Surrogate-model predictions

crystal & space group & system & theory & migration barrier [eV] \\
\hline
InP & F-43m & Cu migration by the vacancy mechanism, zinc-blende, on In's site, paired with a vacancy of In, charge -5 & ML-HSE06 & 1.85 \\
fcc Ir & Fm$\bar{3}$m & Ir-vacancy-assisted migration of Ir-site In & surrogate r2SCAN & 2.69 \\
rutile SnO$_{2}$ & P4$_{2}$/mnm & Mo$_{\mathrm{i}}$ diffusion, charge state +6 & estimated r2SCAN & 1.29 \\
ordered zincblende In$_{0.5}$Ga$_{0.5}$As & P$\bar{4}$m2 & Sn$_{\mathrm{i}}$ diffusion, charge state 0 & ML-estimated r2SCAN & 0.61 \\
Si & Fd-3m & Au migration by the vacancy mechanism, diamond-cubic, on Si's site, paired with a vacancy of Si, charge -1 & ML-predicted HSE06 & 1.48 \\
bixbyite In$_{2}$O$_{3}$ & Ia$\bar{3}$ & Fe$_{\mathrm{i}}$ diffusion, charge state 0 & ML-r2SCAN & 0.83 \\
4H-SiC & P6$_{3}$mc & Mg$_{\mathrm{i}}$ diffusion, charge state 0 & ML-r2SCAN & 2.02 \\
zincblende ZnSe & F$\bar{4}$3m & P$_{\mathrm{i}}$ diffusion, charge state -1 & ML-estimated HSE06 & 0.85 \\
wurtzite ZnO & P6$_{3}$mc & Co$_{\mathrm{i}}$ diffusion, charge state +1 & estimated r2SCAN & 0.8 \\
tetragonal SrTiO$_{3}$ & I4/mcm & F$_{\mathrm{i}}$ diffusion, charge state +1 & ML-HSE06 & 2.23 \\
bulk 2H-MoS$_{2}$ & P6$_{3}$/mmc & Cu$_{\mathrm{i}}$ diffusion, charge state 0 & ML-estimated HSE06 & 0.54 \\
Al2O3 & R-3c & Fe migration by the interstitial mechanism, corundum, charge 0 & estimated r2SCAN & 2.04 \\
AlAs & F-43m & O migration by the interstitial mechanism, zinc-blende, charge 0 & ML-estimated r2SCAN & 1.97 \\
monoclinic ZrO$_{2}$ & P2$_{1}$/c & Fe$_{\mathrm{i}}$ diffusion, charge state +2 & estimated r2SCAN & 3.29 \\
zincblende CdTe & F$\bar{4}$3m & W$_{\mathrm{i}}$ diffusion, charge state +1 & surrogate r2SCAN & 0.85 \\
orthorhombic NiSi & Pnma & Ni-vacancy-assisted migration of Ni-site Se & ML-predicted r2SCAN & 2.39 \\